Crystal & Space group & System & Method & Remark & Result \\
\hline
Ba$_{5}$B$_{18}$ & P4/mmm, #123 & - & ML-r2SCAN+rVV10 & - & bulk modulus B$_{0}$ 69 GPa \\
TiPd3Pt4 & I4/mmm & (105) surface & ML-DFT-r2SCAN & - & WF 5.1 eV \\
CoMn$_{3}$Ti$_{2}$ & R$\bar{3}$m, #166 & - & ML-DFT-r2SCAN & - & plasma frequency ω$_{p}$ 3.0 eV \\
Ti$_{8}$Hf$_{8}$C$_{12}$F$_{9}$ & R3, #146 & - & ML-DFT-r2SCAN & - & estimated bandgap 0.0 eV \\
SiCo gate on a-ZrO$_{2}$ & - & - & ML-DFT-r2SCAN & a learned potential made the glass & unrelaxed work of separation 1.5 J m⁻² \\
amorphous S-Sb-Ga (25 at.% Sb and 13 at.% Ga, balance S) & - & - & ML-DFT-HSE06 & a learned potential made the glass & estimated electronic gap not counting tail states 2.2 eV \\
Mg2ZnP2 & P21/m & Zn vacancy, in the growth that favours it most & ML-r2SCAN with HSE06 band edges & further charges may be stable & formation energy with the Fermi level at midgap 0.8 eV \\
(20$\bar{1}$) Po$_{2}$O$_{9}$As$_{2}$ surface & C2/m, #12 & - & ML-DFT-r2SCAN & - & surface energy σ 0.5 J m⁻² \\
Sn(100) contact to single-layer α-In$_{2}$Se$_{3}$ (tetrahedral In down) & - & - & ML-r2SCAN+rVV10 with HSE06 band edges & this method failed a lab check & φ$_{Bn}$ 0.3 eV \\
amorphous SiBaON (26.1 at.% Si, 18.1 at.% Ba, 26.8 at.% O and 29 at.% N) & - & - & ML-r2SCAN+rVV10 & a learned potential made the glass & density 4.2 g cm⁻³ \\
In$_{3}$PtK$_{3}$O$_{8}$ & R$\bar{3}$m, #166 & - & ML-DFT-r2SCAN & - & electron band mass 0.6 m_e \\
amorphous Co-Y-Hf (22 at.% Y and 8 at.% Hf, balance Co) & - & - & ML-DFT-r2SCAN & a learned potential made the glass & density 7.9 g cm⁻³ \\
(102) Al$_{2}$BeSiN$_{4}$ surface & I$\bar{4}$2m, #121 & - & ML-DFT-r2SCAN & - & ionisation energy 5.5 eV \\
Cu$_{3}$NiO$_{6}$ & C2/c, #15 & - & ML-DFT-HSE06 & - & estimated bandgap 1.1 eV \\
InZn$_{2}$Hf$_{2}$ & Cmmm, #65 & - & ML-DFT-r2SCAN & - & resistivity ρ at 300 K 31 μΩ·cm \\
MgNH & Pnma, #62 & - & ML-DFT-r2SCAN & - & hole effective mass 1.2 m_e \\
AuPb2 on Si(110) & - & - & ML-r2SCAN with HSE06 band edges & this method failed a lab check & φ$_{Bn}$ 0.7 eV \\
InCu$_{2}$O$_{2}$S & P$\bar{3}$m1, #164 & - & ML-DFT-HSE06 & - & ΔE$_{f}$ -0.8 eV/atom \\
GaN(10$\bar{1}$0) covered by TiRu & - & - & ML-DFT-r2SCAN & - & specific interface energy γ$_{i}$ 1.4 J m⁻² \\
(112) ZnCuZr$_{4}$ surface & P4/mcc, #124 & - & an ML model of the study of adsorption in HSE06+D4 (starting from r2SCAN+rVV10's structures) & - & HSE06-D4 adsorption energy of CO -3.5 eV \\
(001) UO$_{6}$S surface & C2/m, #12 & - & ML-r2SCAN+rVV10 & - & ionisation energy 8.8 eV \\
Br dissolved in Cu at 900 K & - & - & ML-DFT-r2SCAN & - & grain-boundary segregation free energy ΔG$_{seg}$ -1.1 eV \\
Al$_{5}$Fe$_{2}$Mn & P4/mmm, #123 & - & ML-DFT-r2SCAN & - & ΔE$_{f}$ -0.2 eV/atom \\
amorphous Ge26Si20S54 & - & - & ML-r2SCAN+D3 & a learned potential made the glass & formation energy E$_{f}$ -0.4 eV/atom \\
hexagonal AlPdTb & - & - & ML-DFT-r2SCAN & - & resistivity ρ at 300 K 40 μΩ·cm \\
AsCuTe$_{2}$ & P3m1, #156 & - & ML-DFT-r2SCAN & - & high-frequency dielectric constant 30 \\
Sc$_{9}$GeB$_{3}$ & Pmma, #51 & - & ML-DFT-r2SCAN & - & bulk modulus B$_{0}$ 81 GPa \\
amorphous Co56Fe13Ti21Nb10 & - & - & ML-DFT-r2SCAN & a learned potential made the glass; the modulus is about 15% above a fully relaxed glass's & Young's modulus of elasticity 143 GPa \\
ZnS0.5Te0.5/In0.375Ga0.625As0.5625P0.4375 on ZnSe(001) & - & - & ML-HSE06 + spin-orbit coupling & this method failed a lab check & valence band lineup (ZnS$_{0.5}$Te$_{0.5}$ measured from In$_{0.375}$Ga$_{0.625}$As$_{0.5625}$P$_{0.4375}$) -0.3 eV \\
SnCd$_{5}$Cs$_{2}$Se$_{8}$ & C2/c, #15 & - & ML-r2SCAN+rVV10 & - & bulk modulus B$_{0}$ 27 GPa \\
WZr$_{3}$N$_{6}$ & Ibca, #73 & - & ML-DFT-r2SCAN & - & isotope-pure κ$_{ph}$ at T = 300 K, averaged over directions (BTE, r2SCAN) 7 W/(m·K) \\
(201) PtRh$_{3}$Cr$_{4}$ surface & P4/mmm, #123 & - & ML-DFT-r2SCAN & - & WF 4.4 eV \\